Machine-learning estimates, not calculations

formula, symmetry, system, theory, result
3C-silicon carbide, -, (B_C + Cl_i) complex, surrogate HSE06, "E_bind (B_C^- + Cl_i^+ → (B_C-Cl_i)^0, positive = bound) 1.59 eV"
wurtzite GaN, P63mc, Cd on Ga's site next to interstitial Mn, ML-HSE06, "E_bind (Cd_Ga^- + Mn_i^2+ → (Cd_Ga-Mn_i)^+, positive = bound) 1.48 eV"
cuprite (cuprous oxide), -, (La_Cu + Zn_Cu) complex, ML-predicted HSE06, "E_bind (neutral defects, positive = bound) 0.47 eV"
o-hafnium oxide, Pca21, (F_O + N_i) complex, ML-estimated HSE06, "E_bind (neutral defects, positive = bound) 3.53 eV"